Calculated results with some random noise added

wurtzite GaN, Li on Ga's site next to Mg on Ga's site by approximate HSE06 (remark: the host may rearrange around Li_Ga–Mg_Ga(0)) => binding energy (positive if they attract) (Li_Ga(0) + Mg_Ga(0) → Li_Ga–Mg_Ga(0)) 0.86 eV
α-quartz SiO2, boron replacing a silicon atom paired with nitrogen on the oxygen site by approximate HSE06 => binding energy (positive if they attract) (B_Si(0) + N_O(+1) → B_Si–N_O(+1)) 3.02 eV